Estimated by a model fitted to DFT

We ran estimated HSE06 hybrid DFT on a substitutional Mg impurity at the Ti site complexed with a substitutional Ba impurity at the Ti site in rutile titanium dioxide (P42/mnm) (remark: shallow levels aren't counted) and found that its (2-/4-) thermodynamic transition level above the valence band edge is 1.28 eV.